Values estimated by a neural network for real and hypothetical materials (not calculations):

SrCa2Au2 (space group #127) by ML-r²SCAN => energy of cohesion 3.23 eV atom⁻¹
ordered YSb0.5As0.5 (space group #194) by ML-r2SCAN+rVV10 => energy of cohesion 5.22 eV atom⁻¹